{"formula": "film of nickel(001) on indium tantalate (010)", "xc": "ML-r2SCAN+rVV10 with HSE06 band edges", "electron injection barrier [eV]": 1.8}
{"formula": "film of titanium(0001) on baddeleyite-structured zirconia(111)", "xc": "ML-r2SCAN+rVV10 with HSE06 band edges", "electron injection barrier [eV]": 0.9}
{"formula": "film of ruthenium aluminide (110) on lanthanum scandate (100)", "xc": "ML-r2SCAN+rVV10 with HSE06 band edges", "electron injection barrier [eV]": 2.3}
{"formula": "film of nickel monoaluminide (110) on rutile-structured silica(110)", "xc": "ML-r2SCAN+rVV10 with HSE06 band edges", "electron injection barrier [eV]": 3.4}
{"formula": "film of aluminum(111) on Sn-terminated calcium stannate (010)", "xc": "ML-r2SCAN+rVV10 with HSE06 band edges", "electron injection barrier [eV]": 0.6}
{"formula": "film of nickel(001) on strontium oxide (110)", "xc": "ML-r2SCAN+rVV10 with HSE06 band edges", "electron injection barrier [eV]": 1.7}
{"formula": "film of osmium(0001) on disilicon dinitride oxide (110)", "xc": "ML-r2SCAN+rVV10 with HSE06 band edges", "electron injection barrier [eV]": 4.3}
{"formula": "film of tin(100) on bismuth oxychloride (001)", "xc": "ML-r2SCAN+rVV10 with HSE06 band edges", "electron injection barrier [eV]": -0.1}